Estimates, from a fitted model

# ML-estimated ΔH_f [eV/atom]; ML-estimated volume per atom [Å³]; ML-estimated Young's modulus [GPa]; ML-estimated temperature of fusion [K]; ML-estimated thermal conductivity [W/(m K)]
CoCl₃ (cobalt(III) chloride) | -0.87 21.5 35.1 520 1.89
Ca₃B₄WF₂₂ | -3.29 14.10 35.7 720 1.91
Cr3B2 | -0.38 9.33 464 2200 33.0
PrCrCdWO₇ | -2.52 12.22 167 1800 1.88
LuHgSeICl | -1.43 30.2 29.4 980 0.65
Ga5Co2 | -0.27 14.63 172 1000 8.0
GeCl2 [Pnma] | -0.92 25.7 23.5 420 1.51
Sn2FeS | -0.32 19.82 89 1000 6.5